Co2FeAu3O6 in C2/m by ML-r2SCAN+U → electron band mass 1.61 mₑ
C2Se7Br6 in P-1 by ML-r2SCAN+rVV10 → electron band mass 1.83 mₑ
AgIn(SeO4)2 in C2/m by ML-r2SCAN → electron band mass 0.42 mₑ
Ba2LaIn5Hg2Se12 in P2/m by ML-r2SCAN+rVV10 → electron band mass 0.33 mₑ
NaDyF4 in Pnma by ML-r2SCAN → electron band mass 0.64 mₑ
InGa3Bi4O12 in P21/c by ML-r2SCAN+U → electron band mass 0.82 mₑ
Mg(FO3)2·6H2O in P21/c by ML-r2SCAN+rVV10 → electron band mass 5.8 mₑ
GdRuO3 in P-1 by ML-HSE06 with spin-orbit coupling where it matters, over all directions → electron band mass 3.4 mₑ
H35C22N5O14 in Amm2 by ML-r2SCAN+rVV10 → electron band mass 10.1 mₑ
CaCoSe2O8 in Cmmm by ML-r2SCAN+U → electron band mass 0.55 mₑ
K2PrSbS4 in Pca21 by ML-r2SCAN+rVV10 → electron band mass 0.55 mₑ
KTP-type AgTiO(PO4) by ML-r2SCAN → electron band mass 9.4 mₑ
Rb3NaOs2O8 in P-3m1 by ML-r2SCAN → electron band mass 9.8 mₑ
RaSnN2 in Cmce by ML-r2SCAN → electron band mass 0.215 mₑ
TlRb4I5 in R-3m by ML-r2SCAN+rVV10 → electron band mass 0.63 mₑ
NaY2OsO6 in P21/c by ML-r2SCAN → electron band mass 5.9 mₑ
Na2Sn2S3 in P61 by ML-r2SCAN → electron band mass 0.65 mₑ
Ge2(AsO4)3 in P-1 by ML-r2SCAN+U → electron band mass 4.3 mₑ
Sr2GdCu2CoO7 in Ima2 by ML-r2SCAN+U → electron band mass 1.29 mₑ
CaThNb2O8 in I-4m2 by ML-r2SCAN → electron band mass 1.09 mₑ
CuAsCl in R-3m by ML-r2SCAN+rVV10 → electron band mass 0.265 mₑ
In3O3(AsO4) in P-1 by ML-r2SCAN → electron band mass 0.266 mₑ
BeTiO3 in R-3c by ML-r2SCAN+rVV10 → electron band mass 1.47 mₑ
C14H12ClB3OS in P-1 by ML-r2SCAN+rVV10 → electron band mass 5.9 mₑ
Na2AuBi in Cmcm by ML-r2SCAN, without spin-orbit coupling, over all directions → electron band mass 0.175 mₑ
Y6TcO12 in R-3 by ML-r2SCAN → electron band mass 5.5 mₑ
Ca3IrO5 in Pnma by ML-r2SCAN+rVV10, without spin-orbit coupling, over all directions → electron band mass 7.0 mₑ
Rb2BaBr3Cl in P1 by ML-r2SCAN+rVV10 → electron band mass 0.44 mₑ
Cs2EuI2Cl2 in I4/mmm by ML-r2SCAN+rVV10 → electron band mass 0.49 mₑ
Mg2(SO4)S in I-42d by ML-r2SCAN+rVV10 → electron band mass 1.18 mₑ
Sr3P9B36C in R3m by ML-r2SCAN → electron band mass 0.54 mₑ
Ag2Cr2HfSe6 in P-31m by ML-r2SCAN → electron band mass 1.28 mₑ